## Ra$_{0.6}$Zr$_{0.4}$O$_{1.4}$/GaN stack
ML-r2SCAN with hybrid band edges results
remark: a learned potential made the glass; this method failed a lab check
electron barrier: 1.4 eV

## Ba2ZnIrO6 [Fm-3m], O vacancy
ML-r2SCAN with HSE06 band edges results
remark: further charges may be stable
transition level above valence band (0/-1): 1.6 eV

## lithium metagallate (LiGaO$_2$) [P6$_3$/mmc], (21-30) surface, from the bulk band edges
ML-DFT-r2SCAN results
ionization energy: 6.6 eV

## Rh$_8$Ag [I4/mmm]
ML-DFT-r2SCAN results
energy of formation: 0.1 eV/atom

## YCl$_3$ (2L)
ML-r2SCAN+rVV10 results
remark: this method failed a lab check
work of separation: 0.15 J/m²

## Al0.1875Ga0.8125As/In0.1875Ga0.8125As0.625P0.375 on GaAs(001)
ML-HSE06 with spin–orbit coupling results
remark: this method failed a lab check
electron barrier from the first layer into the second: -0.1 eV

## bilayer AgTeBr
ML-r2SCAN+rVV10 results
remark: this method failed a lab check
work of separation: 0.31 J/m²

## Rh$_5$V$_4$As$_5$ [I-4]
ML-DFT-r2SCAN results
mean electron mass: 0.9 m_e